Neural-network predictions for real and hypothetical materials (not first-principles results)

Calculations on C₄H₄N₆S₄Ba (space group P2₁2₁2₁) with ML-HSE06 yield a predicted minimum direct band gap of 4.14 eV.
With ML-HSE06, we obtain for AlOSe (space group P2₁/c) a predicted minimum direct band gap of 1.72 eV.
Calculations on CoP₂ (cobalt diphosphide) (space group P2₁/c) with ML-r2SCAN+rVV10 yield a predicted minimum direct band gap of 0.68 eV.
Calculations on C₆H₅O₂N (space group P2₁/c) with ML-HSE06 yield a predicted minimum direct band gap of 3.91 eV.
With ML-r2SCAN+rVV10, we obtain for Sr2LuGaSe5 (space group Cmc21) a predicted minimum direct band gap of 1.60 eV.
Calculations on Li₁₆P₃H₁₆O₄F (space group P1̄) with ML-HSE06 yield a predicted minimum direct band gap of 3.79 eV.
With ML-r2SCAN+rVV10, we obtain for Mg₆Be₁₈Ge₄Se₂₁S₉ (space group C2/c) a predicted minimum direct band gap of 1.47 eV.
With ML-HSE06, we obtain for ScCd(O₂)₂ (space group P2₁/c) a predicted minimum direct band gap of 2.46 eV.
With ML-HSE06, we obtain for Sr(O2)Cl2 (space group C2/m) a predicted minimum direct band gap of 4.86 eV.
With ML-r2SCAN, we obtain for Ga2TaSbO8 (space group Cmmm) a predicted minimum direct band gap of 2.52 eV.
Calculations on triple perovskite barium cobalt niobate with ML-HSE06 yield a predicted minimum direct band gap of 3.41 eV.
With ML-HSE06, we obtain for LaTb₃H₆N₂ (space group Pn3̄m) (remark: 4f levels left out) a predicted minimum direct band gap of 1.41 eV.
With ML-HSE06, we obtain for NaPr₂(CN₂)₂F₃ (space group C2/c) (remark: 4f levels left out) a predicted minimum direct band gap of 5.02 eV.
With ML-HSE06+D3, we obtain for Rb₂MgGeSe₄ (space group I4̄2m) a predicted minimum direct band gap of 3.05 eV.
Calculations on CaMoO4 (space group F-43m) with ML-HSE06 yield a predicted minimum direct band gap of 5.96 eV.
With ML-r2SCAN+rVV10, we obtain for AgIn₅Te₈ (space group P4̄2m) a predicted minimum direct band gap of 0.68 eV.
Calculations on NaLiSc₂Te₄ (space group C2) with ML-HSE06 yield a predicted minimum direct band gap of 1.55 eV.
With ML-r2SCAN+rVV10, we obtain for Bi4As2Se3S4O2 (space group P-1) a predicted minimum direct band gap of 1.27 eV.
With ML-r2SCAN+U, we obtain for MgGaVO₄ (space group P4₁22) a predicted minimum direct band gap of 1.77 eV.
With ML-r2SCAN, we obtain for KNiPO4 (space group P21) a predicted minimum direct band gap of 2.46 eV.
Calculations on Li2BeSiS4 (space group I-4) with ML-r2SCAN yield a predicted minimum direct band gap of 3.73 eV.
Calculations on CsSr₃Hf₆HN₁₀ (space group C2) with ML-HSE06 yield a predicted minimum direct band gap of 2.43 eV.
With ML-r2SCAN+rVV10, we obtain for AgAl₂O₂(PO₄) (space group Pnma) a predicted minimum direct band gap of 3.31 eV.
Calculations on Fe₃GaSb₂(PS₄)₆ (space group R3) with ML-r2SCAN+U yield a predicted minimum direct band gap of 1.00 eV.